ML-r2SCAN gives a single Li ↔ Sb site swap in Li9Y5Sb3Te3O12 [I-4] (charge: 0) a swap energy ΔE_swap for two nearby atoms of 1.55 eV. ML-r2SCAN gives a neutral vacant copper site (Vac_Cu) in Cu2ZnAl [Fm-3m] (in the copper-rich limit) an energy of formation of 0.24 eV. ML-r2SCAN gives HfPdCu2 [I4_1/amd] an unscreened plasma frequency of 3.63 eV. ML-r2SCAN predicts that the (100) surface of Ba4TeS3 [Pm-3m] has a γ_surf of 0.31 J/m². ML-r2SCAN+U and HSE06 predicts that Ca2NbMoO6 [C2/m] has a static dielectric constant κ of 25.9. ML-r2SCAN gives amorphous Te76Mg24 oxide (remark: a learned potential made the glass) an estimated energy gap including band tails of 2.42 eV. ML-GW (G0W0@r2SCAN) gives AlGa3N4 [P-43m] an estimated band-gap energy of 4.01 eV. ML-r2SCAN predicts that the (110) surface of Si5Tl3 [C2] has a γ_surf of 0.46 J/m². ML-r2SCAN+rVV10 predicts that amorphous Ti0.53Si0.3Hf0.17O2 (remark: a learned potential made the glass) has a volumetric mass density of 4.29 g/cm³. ML-r2SCAN gives a-HfO2 covered by IrPt (remark: a learned potential made the glass) a work of separation W_sep without relaxation of 1.61 J/m². ML-r2SCAN predicts that calcium orthogermanate (Ca2GeO4) [P2_1/c] has an electronic dielectric constant of 3.23. ML-r2SCAN gives the LaSi2/AlGaN2(0001) interface an interfacial energy of 0.73 J/m². ML-r2SCAN+rVV10 gives a hexagonal MoC(10-10)/cubic SnF3(100) junction (remark: this method failed a lab check) a work of separation of 0.38 J/m². ML-HSE06 predicts that the (11-20) surface plane of Cd2SO [R3m] (from the bulk band edges) has an E_vac − E_VBM of 6.41 eV. ML-HSE06 predicts that TlRaIO6 [Immm] has an estimated band-gap energy of 2.51 eV. ML-r2SCAN predicts that Co3Mo on amorphous HfSiO4 (remark: a learned potential made the glass; this method failed a lab check) has an eWF of 4.41 eV. an ML model of a learned potential predicts that amorphous Y46Si34La20 oxide has a volumetric mass density of 4.65 g/cm³. ML-r2SCAN predicts that the TiCu2Al/ZnO(0001) interface has an interfacial energy of -1.66 J/m². ML-r2SCAN+rVV10 predicts that 1L PtSe2 in contact with Ga(010) has an ideal work of separation (unrelaxed) of 0.87 J/m². ML-r2SCAN gives amorphous Ta0.45Bi0.42In0.13O1.95 (remark: a learned potential made the glass) a low-frequency dielectric constant of 23.8. ML-r2SCAN+U gives MnInPO4 [Pna2_1] a formation energy of -2.15 eV per atom. ML-r2SCAN+rVV10 with HSE06 band edges predicts that Cr(110) bonded to orthorhombic perovskite-type SrHfO3(001) has an n-SBH of 1.26 eV. ML-r2SCAN gives a neutral vacant selenium site (Vac_Se) in stannite-type CuZn2InSe4 (in the selenium-rich limit) an energy of formation of 2.91 eV. ML-r2SCAN+rVV10 predicts that amorphous Al0.37Si0.32Hf0.31O1.815 (remark: a learned potential made the glass) has an energy of formation from the elements of -3.27 eV per atom. ML-r2SCAN gives Os4Te3Se5 [P1] (temperature: 300) an average lattice thermal conductivity κL at room temperature without isotope scattering (Boltzmann transport equation, r2SCAN) of 16.8 W/m·K. ML-r2SCAN gives NaZr5N7 [Cmcm] (at a temperature of 300 K) an isotopically pure lattice thermal conductivity of 7.6 W/m·K. ML-r2SCAN predicts that Ca3GaP3 [Pnma] has a formation energy of -1.20 eV per atom. ML-r2SCAN predicts that Sr3Al2HfO8 [P-3m1] (remark: without LO-TO splitting) has a highest-frequency Γ mode without LO–TO splitting of 938 cm⁻¹. ML-HSE06 predicts that Cs2Si2AsSe3O5 [P-1] has an electronic dielectric constant of 3.12. ML-r2SCAN predicts that Mn2Pt3S6 [R-3m] has a shear modulus of 19.5 GPa. ML-HSE06 gives the (11-3) surface plane of C7H5ClO2Ru [P2_1/c] (from the bulk band edges) an E_vac − E_VBM of 6.57 eV. ML-RPBE gives the (10-1) surface plane of MgGa2Ag6Pt5 [C2/m] a hydrogen adsorption energy calculated with the RPBE functional of -0.27 eV.